Estimates for ideal, clean interfaces

According to surrogate r²SCAN+rVV10, an α-MoGe2(001)/orthorhombic RuB2(110) stack has a work per unit area to separate the interface into two free surfaces of 3.24 J/m^2.
According to surrogate r²SCAN+rVV10, a half-Heusler TaRuSb(110)/cubic BP(110) stack has a work per unit area to separate the interface into two free surfaces of 2.75 J/m^2.